Estimated by a model fitted to DFT

Formula; Space group; Case; Theory; Result
HfO2; Pca21; P on Hf's site next to interstitial Fe; ML-predicted HSE06; association energy ((P_Hf–Fe_i)′ formed from P_Hf′ + Fe_i×, isolated defects minus complex) 1.26 eV
3C-SiC; F-43m; C on Si's site next to Sn on Si's site; surrogate HSE06; association energy (neutral pair from neutral constituents, isolated defects minus complex) 0.16 eV
GaN (gallium mononitride); -; complex of arsenic at the nitrogen position and yttrium at the gallium position; ML-estimated HSE06; association energy ((As_N–Y_Ga)• formed from As_N• + Y_Ga×, isolated defects minus complex) -0.16 eV
α-quartz silicon(IV) oxide; P3_221; complex of hafnium at the silicon position and tellurium at the oxygen position; ML-predicted HSE06; association energy ((Hf_Si–Te_O)• formed from Hf_Si× + Te_O•, isolated defects minus complex) 1.07 eV